Surrogate-model predictions

ML-estimated r²SCAN+rVV10 run on orthorhombic ZrTe5(010) on MoSi2-type TaNi2(110) finished: work of separation = 1.6 J/m^2
ML-estimated r²SCAN+rVV10 run on monoclinic Nb6C5(11-1) on hexagonal Mo2GaC(0001) finished: work of separation = 4.3 J/m^2
ML-estimated r²SCAN+rVV10 run on tetragonal Sn(101) on orthorhombic V6Si5(011) finished: work of separation = 2.1 J/m^2
ML-estimated r²SCAN+rVV10 run on P-6m2 NbN(10-10) on Fm-3m YSb(100) finished: work of separation = 1.2 J/m^2